Surrogate-model predictions

Formula & Theory & Remark & Work of separation [J m-2] \\
\hline
SnO$_2$(110) (rutile structure) covered by Sc(0001) & surrogate r2SCAN+rVV10 & this method failed a lab check: a work of adhesion's change between two substrates & 4.8 \\
cubic YPo(100)/cubic ZrN(100) interface & surrogate r2SCAN+rVV10 & - & 1.2 \\
chalcopyrite MgGeP$_2$(101)/orthorhombic PbZrO$_3$(001) interface & surrogate r2SCAN+rVV10 & - & 1.2 \\
orthorhombic Ti$_9$Se$_2$(100)/bcc Cr(110) interface & surrogate r2SCAN+rVV10 & - & 3.4 \\
F-43m NiMnSb(111) on P2/c YTaO4(010) & surrogate r2SCAN+rVV10 & this method failed a lab check: work of separation & 1.4 \\
Pbcn Mo2C(101) on P6/mmm HfB2(10-11) & surrogate r2SCAN+rVV10 & - & 4.3 \\
cubic YH$_2$(111)/hexagonal BeO(11$\bar{2}$0) interface & surrogate r2SCAN+rVV10 & this method failed a lab check: work of separation & 0.9 \\
hexagonal MoN(10$\bar{1}$0)/D03 Fe$_3$Si(100) interface & surrogate r2SCAN+rVV10 & - & 4.6 \\
Fd-3m Pd13Te3(111) on Fd-3m TiW(111) [bcc (111)] & surrogate r2SCAN+rVV10 & - & 5.6 \\
Fm-3m Au(110) on R-3m Bi(0001) & surrogate r2SCAN+rVV10 & - & 1.2 \\
cubic NbC(100)/cubic YP(100) interface & surrogate r2SCAN+rVV10 & - & 1.1 \\
α-Ti$_3$SiC$_2$(0001)/cubic Ar(111) interface & surrogate r2SCAN+rVV10 & this method failed a lab check: work of separation & 0.2 \\
hexagonal Be(0001)/fluorite-type NiSi$_2$(111) interface & surrogate r2SCAN+rVV10 & - & 2 \\
pyrite-type RuTe$_2$(100)/tetragonal CdZnTe$_2$(001) [zincblende (100)] interface & surrogate r2SCAN+rVV10 & - & 0.7 \\
cubic CoAl(110)/cubic YPd$_3$(100) interface & surrogate r2SCAN+rVV10 & - & 3.6 \\
hexagonal Ti$_2$GaC(0001)/orthorhombic Ni$_2$Ge(100) interface & surrogate r2SCAN+rVV10 & - & 4.1 \\
hexagonal Ti(10$\bar{1}$1)/orthorhombic SrSn(111) interface & surrogate r2SCAN+rVV10 & - & 2.1 \\
cubic K$_2$PdCl$_6$(100)/anti-Ruddlesden–Popper Ca$_4$Bi$_2$O(001) interface & surrogate r2SCAN+rVV10 & - & 0.4 \\
cubic ZrRh$_3$(110)/cubic Sc$_3$InN(110) interface & surrogate r2SCAN+rVV10 & - & 3.9 \\
cubic BaSnO$_3$(110)/monoclinic Gd$_3$BiO$_3$(100) interface & surrogate r2SCAN+rVV10 & - & 2.1 \\
rhombohedral TlBiS$_2$(0001)/cubic Cs$_2$PbCl$_6$(111) interface & surrogate r2SCAN+rVV10 & - & 0.2 \\
orthorhombic SrSn(010)/tetragonal Sm$_2$O$_2$Te(101) interface & surrogate r2SCAN+rVV10 & this method failed a lab check: work of separation & 0.7 \\
cubic MgPd(110)/orthorhombic AuSn$_4$(001) interface & surrogate r2SCAN+rVV10 & - & 1.7 \\
L12 Ni$_3$Si(111)/cubic Pd$_3$Sn(111) interface & surrogate r2SCAN+rVV10 & - & 3.3 \\